ML estimates for materials that may not exist:

Formula; Symmetry; Case; Functional; Remark; Result
β-Ga₂O₃/β-Al₀.₇₅In₀.₅Ga₀.₇₅O₃, strained to β-AlGaO₃ (001); -; -; an ML model of a dielectric-dependent hybrid+SOC; this method failed a lab check; CBO (β-Al₀.₇₅In₀.₅Ga₀.₇₅O₃ relative to β-Ga₂O₃) 0.0 eV
PdSc2O4; P4/ncc; (321) surface; ML-DFT (r2SCAN); -; surface formation energy 1.3 J m⁻²
O₆OsScSr₂; C2/m, monoclinic; (100) face; ML-RPBE; -; energy of nitrogen adsorption with the revised Perdew–Burke–Ernzerhof (RPBE) functional 1.1 eV
YCr6Hg; Pm-3; (201) surface; ML-DFT (r2SCAN); -; electron work function 3.7 eV